Estimated by a model fitted to DFT

{"formula": "B4 zinc monoxide", "case": "copper–tin defect pair (Cu_i–Sn_Zn)", "xc": "ML-HSE06", "remark": "shallow levels aren't counted", "(3+/+) thermodynamic transition level above the valence band edge [eV]": 1.85}
{"formula": "monoclinic hafnium(IV) oxide", "case": "silicon–scandium defect pair (SiO–ScHf)", "xc": "surrogate HSE06", "remark": "shallow levels aren't counted", "(5+/3+) thermodynamic transition level above the valence band edge [eV]": 2.25}
{"formula": "cubic diamond (carbon)", "case": "germanium–vacancy pair (VC–GeC)", "xc": "ML-estimated HSE06", "remark": "shallow levels aren't counted", "(+/0) thermodynamic transition level above the valence band edge [eV]": 0.3}
{"formula": "wurtzite GaN", "sg": "P63mc", "case": "Cd on Ga's site next to W on Ga's site", "xc": "surrogate HSE06", "remark": "shallow levels aren't counted", "(+/0) thermodynamic transition level above the valence band edge [eV]": 2.36}
{"formula": "InGaZnO4", "sg": "P2/m", "case": "Lu on In's site next to a vacancy of O, an ordered alloy", "xc": "ML-HSE06", "remark": "shallow levels aren't counted", "(2+/0) thermodynamic transition level above the valence band edge [eV]": 2.62}
{"formula": "rutile germanium(IV) oxide", "sg": "P4_2/mnm", "case": "cobalt–beryllium defect pair (Co_i–Be_i)", "xc": "estimated HSE06", "remark": "shallow levels aren't counted", "(3+/+) thermodynamic transition level above the valence band edge [eV]": 3.37}
{"formula": "beta-Ga2O3", "sg": "C2/m", "case": "Se on O's site next to Sn on Ga's site", "xc": "ML-HSE06", "remark": "shallow levels aren't counted", "(5+/3+) thermodynamic transition level above the valence band edge [eV]": 0.36}
{"formula": "m-zirconium(IV) oxide", "case": "beryllium–nitrogen defect pair (Be_i–N_O)", "xc": "ML-estimated HSE06", "remark": "shallow levels aren't counted", "(7+/6+) thermodynamic transition level above the valence band edge [eV]": 0.73}
{"formula": "theta-aluminum(III) oxide", "case": "fluorine–sulfur defect pair (F_i–S_O)", "xc": "ML-predicted HSE06", "remark": "shallow levels aren't counted", "(4+/3+) thermodynamic transition level above the valence band edge [eV]": 0.11}
{"formula": "4H-carborundum", "sg": "P6_3mc", "case": "copper–vacancy defect pair (Cu_i–V_Si)", "xc": "ML-HSE06", "remark": "shallow levels aren't counted", "(2-/3-) thermodynamic transition level above the valence band edge [eV]": 2.92}
{"formula": "bixbyite In2O3", "sg": "Ia-3", "case": "Al on In's site next to interstitial Mn", "xc": "surrogate HSE06", "remark": "shallow levels aren't counted", "(3+/2+) thermodynamic transition level above the valence band edge [eV]": 1.4}
{"formula": "diamond-cubic Ge", "sg": "Fd-3m", "case": "As on Ge's site next to interstitial Cl", "xc": "ML-predicted HSE06", "remark": "shallow levels aren't counted", "(2+/+) thermodynamic transition level above the valence band edge [eV]": 0.28}
{"formula": "anatase titanium(IV) oxide", "case": "scandium–magnesium defect pair (ScTi–MgTi)", "xc": "ML-HSE06", "remark": "shallow levels aren't counted", "(-/3-) thermodynamic transition level above the valence band edge [eV]": 1.36}
{"formula": "w-aluminium nitride", "case": "strontium–magnesium defect pair (SrAl–MgAl)", "xc": "surrogate HSE06", "remark": "shallow levels aren't counted", "(0/-) thermodynamic transition level above the valence band edge [eV]": 1.18}
{"formula": "2H-WS2", "sg": "P63/mmc", "case": "interstitial Be next to interstitial vanadium (V, which isn't a vacancy)", "xc": "estimated HSE06", "remark": "shallow levels aren't counted", "(2+/+) thermodynamic transition level above the valence band edge [eV]": 0.36}
{"formula": "β-trisilicon tetranitride", "sg": "P6_3/m", "case": "yttrium–yttrium defect pair (YSi–YSi)", "xc": "ML-HSE06", "remark": "shallow levels aren't counted", "(-/2-) thermodynamic transition level above the valence band edge [eV]": 1.71}
{"formula": "sinoite (disilicon dinitride oxide)", "case": "lithium–carbon defect pair (LiSi–CN)", "xc": "ML-HSE06", "remark": "shallow levels aren't counted", "(0/-) thermodynamic transition level above the valence band edge [eV]": 1.98}
{"formula": "HfSiO4", "sg": "I41/amd", "case": "Mn on Hf's site next to a vacancy of O", "xc": "surrogate HSE06", "remark": "shallow levels aren't counted", "(3-/4-) thermodynamic transition level above the valence band edge [eV]": 7.16}
{"formula": "2H-MoS2", "sg": "P63/mmc", "case": "F on S's site next to La on Mo's site", "xc": "ML-estimated HSE06", "remark": "shallow levels aren't counted", "(0/-) thermodynamic transition level above the valence band edge [eV]": 0.98}
{"formula": "HfZrO4", "sg": "Pc", "case": "Zn on Zr's site next to a vacancy of Hf, an ordered alloy", "xc": "estimated HSE06", "remark": "shallow levels aren't counted", "(+/0) thermodynamic transition level above the valence band edge [eV]": 0.59}
{"formula": "h-boron nitride", "sg": "P6_3/mmc", "case": "nitrogen–arsenic defect pair (NB–AsB)", "xc": "estimated HSE06", "remark": "shallow levels aren't counted", "(0/-) thermodynamic transition level above the valence band edge [eV]": 4.71}
{"formula": "diamond cubic Si", "sg": "Fd-3m", "case": "Au on Si's site next to Sn on Si's site", "xc": "estimated HSE06", "remark": "shallow levels aren't counted", "(+/0) thermodynamic transition level above the valence band edge [eV]": 0.26}
{"formula": "zinc-blende cadmium(II) telluride", "case": "fluorine–fluorine defect pair (FTe–FTe)", "xc": "estimated HSE06", "remark": "shallow levels aren't counted", "(2+/0) thermodynamic transition level above the valence band edge [eV]": 1.15}
{"formula": "low quartz (silicon(IV) oxide)", "case": "hydrogen–tellurium defect pair (H_i–Te_O)", "xc": "ML-HSE06", "remark": "shallow levels aren't counted", "(3+/2+) thermodynamic transition level above the valence band edge [eV]": 0.25}
{"formula": "MgO", "sg": "Fm-3m", "case": "Sb on Mg's site next to interstitial vanadium (V, which isn't a vacancy)", "xc": "ML-estimated HSE06", "remark": "shallow levels aren't counted", "(3+/2+) thermodynamic transition level above the valence band edge [eV]": 3.23}
{"formula": "zinc-blende SiGe", "sg": "F-43m", "case": "N on Ge's site next to P on Ge's site, an ordered alloy", "xc": "estimated HSE06", "remark": "shallow levels aren't counted", "(+/0) thermodynamic transition level above the valence band edge [eV]": 0.3}
{"formula": "2H-tungsten(IV) selenide", "case": "rhenium–calcium defect pair (ReW–CaW)", "xc": "surrogate HSE06", "remark": "shallow levels aren't counted", "(2-/3-) thermodynamic transition level above the valence band edge [eV]": 1.44}